# Learned estimates of DFT results for possibly hypothetical materials (not first-principles results)

Crystal & Space group & Case & Functional & Defect formation energy [eV] \\
\hline
Ca2GeO4 & I4/mmm & neutral O vacancy, O-rich & ML-r2SCAN & 4.97 \\
ZrTe$_3$ & P2$_1$/m & $\mathrm{V_{Te}}^{0}$ center, Te-rich limit & ML-r²SCAN+rVV10 & 0.66 \\
Ti$_4$CAs$_3$ & Pm$\bar{3}$m & $\mathrm{V_{As}}^{0}$ center, As-rich limit & ML-r2SCAN & 2.41 \\
Sr2ZnAs2 & Ibam & neutral As vacancy, As-rich & ML-r²SCAN+rVV10 & 3.38 \\
AlB$_3$C$_3$ & P2$_1$/c & $\mathrm{V_{B}}^{0}$ center, B-rich limit & ML-r2SCAN & 4.30 \\
Dy3GeN4 & Cmmm & neutral N vacancy, N-rich & ML-r2SCAN & 1.98 \\
In$_2$AlN$_3$ & Cmc2$_1$ & $\mathrm{V_{N}}^{0}$ center, N-rich limit & ML-r2SCAN & 1.93 \\
Ca$_3$PbSe$_4$ & P1 & $\mathrm{V_{Pb}}^{0}$ center, Pb-rich limit & ML-r²SCAN+rVV10 & 2.89 \\
NaLi$_5$MgTe$_4$ & R3m & $\mathrm{V_{Na}}^{0}$ center, Na-rich limit & ML-r²SCAN+rVV10 & 2.49 \\
SrV$_{13}$S$_{18}$ & P1 & $\mathrm{v_{V}}^{0}$ center, V-rich limit & ML-r²SCAN+U & 1.97 \\
Li$_7$BiSe$_2$ & Ibam & $\mathrm{V_{Se}}^{0}$ center, Se-rich limit & ML-r²SCANh & 4.87 \\
Ba2Mg15Sn2 & C2/m & neutral Mg vacancy, Mg-rich & ML-r²SCAN+rVV10 & 0.76 \\
Hf5TaPt6In4Sb2 & C2 & neutral In vacancy, In-rich & ML-r2SCAN & 3.24 \\
Bi$_3$Pt$_2$O$_7$ & Ccce & $\mathrm{V_{O}}^{0}$ center, O-rich limit & ML-r2SCAN & 1.87 \\
CaLaCuSbO$_6$ & P2$_1$ & $\mathrm{V_{O}}^{0}$ center, O-rich limit & ML-r²SCAN+U & 3.49 \\
Nd2ZrTiO7 & R3c & neutral O vacancy, O-rich & ML-r²SCAN+rVV10 & 6.26 \\
Cu$_3$LaSe$_3$ & Pnma & $\mathrm{V_{La}}^{0}$ center, La-rich limit & ML-r2SCAN & 5.99 \\
GePo2Te4 & R-3m & neutral Te vacancy, Te-rich & ML-r²SCAN+rVV10 & 1.23 \\
Bi4SnTe7 & P-3m1 & neutral Te vacancy, Te-rich & ML-r²SCAN+D4 & 1.75 \\
MnMo$_2$O$_8$ & C2/c & $\mathrm{V_{Mo}}^{0}$ center, Mo-rich limit & ML-r2SCAN & 11.23 \\
Al$_3$O$_3$N & R$\bar{3}$m & $\mathrm{V_{N}}^{0}$ center, N-rich limit & ML-r2SCAN & 6.23 \\
NaLi5Ni6Sn6 & P21/m & neutral Na vacancy, Na-rich & ML-r2SCAN & 1.00 \\
Sc2Pt3Si & P63/mmc & neutral Si vacancy, Si-rich & ML-r2SCAN & 2.40 \\
HfNi$_5$Ge & P4/mmm & $\mathrm{V_{Ni}}^{0}$ center, Ni-rich limit & ML-r2SCAN & 1.19 \\
KClF & I4/mmm & $\mathrm{V_{F}}^{0}$ center, F-rich limit & ML-r2SCAN & 3.58 \\
IrZn$_2$S$_4$ & Fd$\bar{3}$m & $\mathrm{V_{S}}^{0}$ center, S-rich limit & ML-r2SCAN & 1.58 \\
Mn$_2$RhGe & F$\bar{4}$3m & $\mathrm{V_{Mn}}^{0}$ center, Mn-rich limit & ML-r2SCAN & -0.13 \\
Nb$_2$ZrC$_3$ & P$\bar{3}$m1 & $\mathrm{V_{C}}^{0}$ center, C-rich limit & ML-r2SCAN & 0.18 \\
Ca2Be13N10 & C2 & neutral N vacancy, N-rich & ML-r2SCAN & 5.13 \\
MgHfZn$_{17}$ & R3m & $\mathrm{V_{Hf}}^{0}$ center, Hf-rich limit & ML-r2SCAN & 2.15 \\
Ti$_3$Ni$_4$Ga & P4/mmm & $\mathrm{V_{Ni}}^{0}$ center, Ni-rich limit & ML-r²SCAN+rVV10 & 1.25 \\
LuAg$_3$O$_6$ & P3$_1$21 & $\mathrm{V_{Ag}}^{0}$ center, Ag-rich limit & ML-r2SCAN & 2.97 \\